formula	method	remark	ΔEf [eV/atom]
amorphous Ta₀.₆₁Ga₀.₃₉Ox	ML-r2SCAN+rVV10	a learned potential made the glass	-2.69
amorphous Bi63Ge21Nb16 oxide	ML-r2SCAN+rVV10	a learned potential made the glass	-1.74
amorphous Si₀.₆₈Na₀.₂₃Ba₀.₀₉Ox	ML-r2SCAN+rVV10	a learned potential made the glass	-2.91
amorphous Mo–Ta–W (41 at.% Mo, 38 at.% Ta and 21 at.% W)	ML-r²SCAN	a learned potential made the glass	0.25
amorphous Si–Te–Se (23 at.% Si, 34 at.% Te and 43 at.% Se)	ML-r2SCAN+rVV10	a learned potential made the glass	-0.18
amorphous SiZrBOx (Si:Zr:B = 80:13:7)	ML-r2SCAN+rVV10	a learned potential made the glass	-3.02
amorphous Al₀.₅₁Zr₀.₂₇B₀.₂₂Ox	ML-r2SCAN+rVV10	a learned potential made the glass	-3.20
amorphous As–Sb–Te–S (11 at.% As, 46 at.% Sb, 39 at.% Te and 4 at.% S)	ML-r2SCAN+rVV10	a learned potential made the glass	0.04